Estimated by a model fitted to DFT

1. diamond-cubic Ge, first-neighbour pair formed by a single Zn atom replacing Ge and the P_Ge substitutional defect: ML-estimated HSE06 binding energy (positive if they attract) (between neutral defects) 1.65 eV
2. bixbyite In2O3 [Ia-3], nearest-neighbor pair of Cl replacing an O atom and Ca on the In site: estimated HSE06 (remark: shallow levels aren't counted) E(+1/0) − E_VBM 0.33 eV
3. hexagonal La2O3, N_O-N_O pair: surrogate HSE06 binding energy for E_F pinned at the conduction band's bottom -0.15 eV
4. zinc-blende CdTe [F-43m], W_Cd-W_Cd pair: estimated HSE06 binding energy of the complex formed via W_Cd(+2) + W_Cd(+2) → W_Cd–W_Cd(+4) -0.95 eV
5. GaSb-I, Mo on Ga's site next to S on Sb's site: ML-estimated HSE06 pair binding energy (Mo_Ga(-1) + S_Sb(+1) → Mo_Ga–S_Sb(0)) 0.78 eV
6. zinc-blende SiGe [F-43m], Be_Si-C_i pair, an ordered alloy: surrogate HSE06 (remark: shallow levels aren't counted) transition level below conduction band (-1/-2) 0.23 eV
7. monoclinic Ga2O3, Te on O's site next to interstitial Cl: ML-HSE06 pair binding energy at total charge 0 0.35 eV
8. wurtzite AlN, B_Al-O_i pair: estimated HSE06 binding energy (positive if they attract) (B_Al(+1) + O_i(+1) → B_Al–O_i(+2)) 1.07 eV